Rough figures, taken from calculations and perturbed at random.

Entry for the Cu_Ga–Liᵢ pair in cubic GaAs: approximate HSE06 binding energy of the complex (positive if bound) for Cu_Ga⁻¹ + Liᵢ⁺¹ → (Cu_Ga-Liᵢ)⁰ = 0.34 eV.
At the approximate HSE06 level, the binding energy of the complex (positive if bound) for Fermi energy at mid-gap for the C_N–Mn_Ga pair in wurtzite GaN (#186) is 0.3 eV.
Property: binding energy of the complex (positive if bound) for Hᵢ⁺¹ + Hᵢ⁺¹ → (Hᵢ-Hᵢ)⁺²; system: the Hᵢ–Hᵢ pair in α-SnO; approximate HSE06 value: 0.6 eV.
The approximate HSE06 result for the binding energy of the complex (positive if bound) for Ga_Si⁰ + Naᵢ⁺¹ → (Ga_Si-Naᵢ)⁺¹ of the Ga_Si–Naᵢ pair in alpha-quartz SiO₂ (#154) is 0.15 eV.
Turning to the Ga_Si–O_C pair in 4H-SiC, the approximate HSE06 binding energy of the complex (positive if bound) for Ga_Si⁻¹ + O_C⁺¹ → (Ga_Si-O_C)⁰ amounts to about 1.03 eV.
With approximate HSE06, the binding energy of the complex (positive if bound) for Fermi energy at mid-gap for the Be_Al–Ca_Al pair in wurtzite AlN is about -0.47 eV.
For the C_Si–Oᵢ pair in β-Si₃N₄ (remark: some electrons of C_Si–O_i(-6) may be the host's own; C_Si–O_i(-6) may not be converged; C_Si–O_i can rearrange into a lower defect; C_Si(-4) can rearrange into a lower defect; some electrons of C_Si(-4) may be the host's own; C_Si(-4) may not be converged; the host may rearrange around O_i(-2)), the approximate PBE0 binding energy of the complex (positive if bound) for C_Si⁻⁴ + Oᵢ⁻² → (C_Si-Oᵢ)⁻⁶ is about -1.92 eV.
Result for Ca on La's site next to N on O's site in rhombohedral LaAlO3 (R-3c), approximate r2SCAN level, binding energy of the complex (positive if bound) for Ca_La⁻¹ + N_O⁻¹ → (Ca_La-N_O)⁻²: about -0.11 eV.
Using approximate HSE06, we find that the binding energy of the complex (positive if bound) for S_Si⁺² + Zn_Si⁻¹ → (S_Si-Zn_Si)⁺¹ for S on Si's site next to Zn on Si's site in diamond cubic Si (Fd-3m) is about 1.99 eV.
In this work, the binding energy of the complex (positive if bound) for Fermi energy at mid-gap for the Ti_Ga–Oᵢ pair in beta-Ga₂O₃ (#12) at the approximate HSE06 level is about 0.18 eV.
For the B_N–Be_B pair in hexagonal BN, approximate PBE0 gives the binding energy of the complex (positive if bound) for B_N⁻¹ + Be_B⁻¹ → (B_N-Be_B)⁻² as -0.95 eV.
